Estimated by a model fitted to DFT

{"formula": "P-3m1 NiTe2(0001) on P63/mcm Zr5Ge3(10-10)", "xc": "estimated r2SCAN+rVV10", "W_sep [J m-2]": 2.4}
{"formula": "P6₃mc MoN(112̄0) on an Ibam SiS₂(100) substrate", "xc": "estimated r2SCAN+rVV10", "remark": "this method failed a lab check: work of separation", "W_sep [J m-2]": 0.9}
{"formula": "I4/mmm TiH₂(101) on a C2/c V₂Se₉(110) substrate", "xc": "estimated r2SCAN+rVV10", "remark": "this method failed a lab check: work of separation", "W_sep [J m-2]": 1.1}
{"formula": "Pm3̄m FeNi₃(100) on a P4₂/mnm Bi₂MgO₆(100) substrate", "xc": "estimated r2SCAN+rVV10", "remark": "this method failed a lab check: work of separation", "W_sep [J m-2]": 4}
{"formula": "Fd-3m Bi2Ir2O7(100) on P4/nmm WO3(001)", "xc": "estimated r2SCAN+rVV10", "remark": "this method failed a lab check: work of separation", "W_sep [J m-2]": 0.7}
{"formula": "Pa3̄ PtP₂(100) on a P4/nmm PbClF(001) substrate", "xc": "estimated r2SCAN+rVV10", "W_sep [J m-2]": 0.7}
{"formula": "Pnma NiSi(111) on a Cmcm SrSn(010) substrate", "xc": "estimated r2SCAN+rVV10", "W_sep [J m-2]": 1.7}
{"formula": "P6₃/mmc Zr(101̄0) on a R3̄m Ge₄As₂Te₇(0001) substrate", "xc": "estimated r2SCAN+rVV10", "remark": "this method failed a lab check: work of separation", "W_sep [J m-2]": 2.7}